# Estimates from a network trained on simulations for possibly hypothetical materials (not simulated directly)

UMo2Te4Se2 (R3m) / ML-r2SCAN+rVV10 / formation energy: -0.60 eV per atom
Cr3Se (Amm2) / ML-DFT (r2SCAN) / formation energy: -0.10 eV per atom